These calculated values have been blurred a little, so none is exact

approximate HSE06 hybrid DFT gives Va_O-C_O in quartz (SiO2) [P3_221, trigonal] (remark: C_O–v_O(0) has rearranged away from the named sites) an E_bind (EF = Ev + Eg/2, positive = bound) of 0.87 eV.
approximate HSE06 hybrid DFT gives Sc_Hf-La_Hf in HfO2 [Pca2_1, orthorhombic] (remark: the host may rearrange around La_Hf–Sc_Hf(+1); the host may rearrange around La_Hf–Sc_Hf(0)) a trap level Et − Ev (0/+1) of 1.03 eV.
approximate HSE06 hybrid DFT gives Sr on Hf's site next to Ti on Hf's site in HfZrO4 [Pc] (an ordered alloy) an E_bind ((Sr_Hf–Ti_Hf)′′ formed from Sr_Hf′′ + Ti_Hf×, positive = bound) of 0.32 eV.